According to ML-r2SCAN+rVV10, the Cu (111)/LaInO3 (010) interface (remark: this method failed a lab check) has a work of interfacial separation per unit area of 2.00 J/m^2. At the ML-r2SCAN+rVV10 level, the Ti (0001)/RuB2 (110) interface (remark: this method failed a lab check) shows a work of interfacial separation per unit area of 5.48 J/m^2. At the ML-r2SCAN+rVV10 level, the Re (0001)/Zr-terminated SrZrO3 (010) interface (remark: this method failed a lab check) shows a work of interfacial separation per unit area of 1.59 J/m^2. According to ML-r2SCAN+rVV10, the Ta (110)/Mo2C (111) interface (remark: this method failed a lab check) has a work of interfacial separation per unit area of 4.55 J/m^2. According to ML-r2SCAN+rVV10, the Sb (0001)/TaC (001) interface (remark: this method failed a lab check) has a work of interfacial separation per unit area of 0.72 J/m^2. According to ML-r2SCAN+rVV10, the Nb (110)/corundum-type Ga2O3 (11−20) interface (remark: this method failed a lab check) has a work of interfacial separation per unit area of 3.14 J/m^2. According to ML-r2SCAN+rVV10, the RuAl (110)/CoSi (110) interface (remark: this method failed a lab check) has a work of interfacial separation per unit area of 3.78 J/m^2. According to ML-r2SCAN+rVV10, the Mo (110)/Pt2Si (101) interface (remark: this method failed a lab check) has a work of interfacial separation per unit area of 3.82 J/m^2. According to ML-r2SCAN+rVV10, the Mo (110)/W-terminated W2B (001) interface (remark: this method failed a lab check) has a work of interfacial separation per unit area of 5.97 J/m^2. At the ML-r2SCAN+rVV10 level, the Ga (010)/MoN-terminated MoN (11−20) interface (remark: this method failed a lab check) shows a work of interfacial separation per unit area of 2.49 J/m^2. According to ML-r2SCAN+rVV10, Ir(111) on Ta2O5(110) (B-type pentoxide structure) (remark: this method failed a lab check) has a work of interfacial separation per unit area of 1.29 J/m^2. At the ML-r2SCAN+rVV10 level, the Cu (111)/BaF2 (111) interface (remark: this method failed a lab check) shows a work of interfacial separation per unit area of 0.47 J/m^2. At the ML-r2SCAN+rVV10 level, the RuAl (110)/CaTiO3 (001) interface (remark: this method failed a lab check) shows a work of interfacial separation per unit area of 1.37 J/m^2. At the ML-r2SCAN+rVV10 level, the Ni (111)/Ti2N (111) interface (remark: this method failed a lab check) shows a work of interfacial separation per unit area of 3.71 J/m^2. At the ML-r2SCAN+rVV10 level, the CoAl (110)/Mo2N (100) interface (remark: this method failed a lab check) shows a work of interfacial separation per unit area of 3.50 J/m^2. According to ML-r2SCAN+rVV10, the Mo (110)/NbSi2 (0001) interface (remark: this method failed a lab check) has a work of interfacial separation per unit area of 5.03 J/m^2. According to ML-r2SCAN+rVV10, the CoAl (110)/Mo-terminated Mo3Si (110) interface (remark: this method failed a lab check) has a work of interfacial separation per unit area of 4.16 J/m^2. At the ML-r2SCAN+rVV10 level, the Al3Sc (111)/MgWO4 (−111) interface (remark: this method failed a lab check) shows a work of interfacial separation per unit area of 1.15 J/m^2. According to ML-r2SCAN+rVV10, the K (110)/MoB (112) interface (remark: this method failed a lab check) has a work of interfacial separation per unit area of 1.16 J/m^2. At the ML-r2SCAN+rVV10 level, Sr(111) on ZnTiO3(0001) (ilmenite structure) (remark: this method failed a lab check) shows a work of interfacial separation per unit area of 2.10 J/m^2. According to ML-r2SCAN+rVV10, Sr(001) on Sr-ended SrVO3(001) (cubic perovskite structure) (remark: this method failed a lab check) has a work of interfacial separation per unit area of 1.10 J/m^2. At the ML-r2SCAN+rVV10 level, the Tl (0001)/Hf-terminated SrHfO3 (101) interface (remark: this method failed a lab check) shows a work of interfacial separation per unit area of 0.66 J/m^2. At the ML-r2SCAN+rVV10 level, the CuPd (110)/LaScO3 (100) interface (remark: this method failed a lab check) shows a work of interfacial separation per unit area of 1.42 J/m^2. According to ML-r2SCAN+rVV10, the Rh (111)/LaAlO3 (11−20) interface (remark: this method failed a lab check) has a work of interfacial separation per unit area of 1.49 J/m^2.